ML-r2SCAN+rVV10 predicts that amorphous Ge78N18Se4 at 2.220 g/cm³ (remark: a learned potential made the glass) has a Young's modulus of 91 GPa.
ML-DFT (r2SCAN) gives MgMnGaGeAsRh [Ibam] a G of 39 GPa.